Crystal & Functional & Remark & Work per unit area to separate the interface without relaxation [J m⁻²] \\
\hline
Hf₃Nb in contact with HfSiO₄ & ML-DFT-r2SCAN & a learned potential made the glass & 3.02 \\
Fe₃Mo in contact with HfO₂ & ML-DFT-r2SCAN & a learned potential made the glass & 2.52 \\
largely disordered ReTl in contact with Al₂O₃, interfacial oxygen 7 nm⁻² & ML-DFT-r2SCAN & a learned potential made the glass & 1.71 \\
IrY in contact with HfO₂ & ML-DFT-r2SCAN & a learned potential made the glass & 3.20 \\
Ni₃Lu in contact with ZrO₂ & ML-DFT-r2SCAN & a learned potential made the glass & 3.10 \\
crystalline VN in contact with SiO₂ & ML-DFT-r2SCAN & a learned potential made the glass & 0.75 \\
Mo₃Fe in contact with ZrO₂, interfacial oxygen 4.5 nm⁻² & ML-DFT-r2SCAN & a learned potential made the glass & 3.06 \\
MnTi in contact with ZrO₂, interfacial oxygen 2 nm⁻² & ML-DFT-r2SCAN & a learned potential made the glass & 4.12 \\